Surrogate-model predictions

ML-estimated HSE06 run on β-Ga2O3 [C2/m], P on O's site next to a vacancy of O (remark: shallow levels aren't counted) finished: (5+/3+) level relative to the valence band maximum = 1.21 eV
estimated HSE06 run on diamond-cubic Ge [Fd-3m], Sb on Ge's site next to interstitial Li (remark: shallow levels aren't counted) finished: (2+/0) level relative to the valence band maximum = 0.64 eV
ML-HSE06 run on wurtzite GaN [P63mc], Li–F complex (Li_i–F_i) (remark: shallow levels aren't counted) finished: (2+/0) level relative to the valence band maximum = 0.28 eV
estimated HSE06 run on h-BN [P63/mmc], H–Ga complex (H_i–Ga_B) finished: pairing energy for Ga_B⁰ + H_i⁻ → (Ga_B–H_i)⁻ (positive if bound) = 0.92 eV
estimated HSE06 run on bixbyite In2O3 [Ia-3], W on In's site next to interstitial C (remark: shallow levels aren't counted) finished: (3+/2+) level relative to the valence band maximum = 1.85 eV
ML-r²SCAN run on WC-type TaN, vacancy-assisted diffusion of substitutional Pt on N sites finished: migration barrier = 4.93 eV
estimated HSE06 run on 2H-MoS2, Sc–Mn complex (Sc_Mo–Mn_Mo) (remark: shallow levels aren't counted) finished: (0/-) level's depth below the conduction band minimum = 1.17 eV
ML-predicted HSE06 run on tungstenite (WS2) [P63/mmc], Li–Re complex (Li_i–Re_W) (remark: shallow levels aren't counted) finished: (+/0) level relative to the valence band maximum = 0.9 eV
ML-estimated HSE06 run on diamond cubic Si, Al–vacancy pair (V_Si–Al_Si) (remark: shallow levels aren't counted) finished: (+/0) level relative to the valence band maximum = 0.21 eV
ML-HSE06 run on alpha-Al2O3, Ti–Nb complex (Ti_Al–Nb_Al) finished: pairing energy for Nb_Al²⁻ + Ti_Al⁻ → (Nb_Al–Ti_Al)³⁻ (positive if bound) = 0.23 eV
surrogate HSE06 run on monoclinic ZrO2 [P21/c], F on O's site next to Mn on Zr's site finished: pairing energy for F_O⁺ + Mn_Zr²⁻ → (F_O–Mn_Zr)⁻ (positive if bound) = 0.69 eV
ML-predicted r²SCAN run on α-quartz SiO2, interstitial Au (Au_i) diffusion, charge state +3 finished: migration barrier = 0.66 eV